Approximate values from a learned model for materials that may not exist (not first-principles results):

When the (110) face of chalcopyrite silver gallium ditelluride (from the bulk band edges) is calculated with ML-hybrid DFT (HSE06), the ionization potential is 5.4 eV.